| Compound | Symmetry | Method | Result |
|---|---|---|---|
| Ni₃Ta(021) slab | P2, monoclinic | ML-r2SCAN | workfunction 4.69 eV |
| LiMo₃S₄ | C2/m, monoclinic | ML-r2SCAN | shear modulus 36.6 GPa |